Machine-learning estimates, not calculations

According to estimated HSE06, silver at a hafnium site paired with a potassium atom at an interstitial site in monoclinic HfO2 (remark: shallow levels aren't counted) has a depth of the +1/0 level below the CBM of 5.16 eV.
According to ML-HSE06, the As_C-Cu_i complex in 4H-SiC (P63mc) (remark: shallow levels aren't counted) has a ε(+2/0) referenced to the valence band edge of 2.14 eV.